crystal & space group & method & electrical resistivity times electron MFP [×10⁻¹⁶ Ω m²] \\
\hline
TiGa3N4 & R3 & ML-r²SCAN & 45.1 \\
Ti4P2Pt3C6 & P4mm & ML-r²SCAN & 20.6 \\
Fe2Au4InTi & P4/mmm & ML-r²SCAN & 14.6 \\
Sr3Pd2Si3 & Cmcm & ML-r²SCAN & 22.8 \\
SrGa4CuGe2Pd2 & I4mm & ML-r²SCAN & 15.6 \\
Er3Hf3CoTe2 & P-62m & ML-r²SCAN & 22.6 \\
TiPt7Au2 & I4/mmm & ML-r²SCAN & 13.6 \\
YInB4 & I4/mmm & ML-r²SCAN & 22.3 \\
SrPbSn3 & Pnma & ML-r²SCAN & 25.3 \\
MoMnNi2 & Amm2 & ML-r²SCAN & 16.9 \\
BaNb2As2 & I4/mmm & ML-r²SCAN & 21.2 \\
Y5Sb3 & P6_3/mcm & ML-r2SCAN+rVV10 & 26.6 \\
Ti4Bi3Mo3O6 & P4/nmm & ML-r²SCAN & 25.4 \\
La2BBi & P222 & ML-r²SCAN & 88 \\
Ti2PdC & P63cm & ML-r²SCAN & 13.9 \\
Y2In3CoNi & I-4m2 & ML-r²SCAN & 33.8 \\
Ti5ZrZn4 & P4/mmm & ML-r²SCAN & 28.2 \\
CrIrSi2 & P21/c & ML-r²SCAN & 41.0 \\
Er3Al5Ag6Au & Cm & ML-r²SCAN & 18.6 \\
Ta2Ni9Cu & C2/m & ML-r²SCAN & 19.3 \\
Mg6Rh5S & Cmmm & ML-r²SCAN & 13.6 \\
Ti10Nb4Ga & P-1 & ML-r²SCAN & 20.8 \\
Al5Ru4Sc & P4mm & ML-r²SCAN & 12.9 \\
La42ScIn14Ga7Re & P6_3/mmc & ML-r²SCAN & 43.9 \\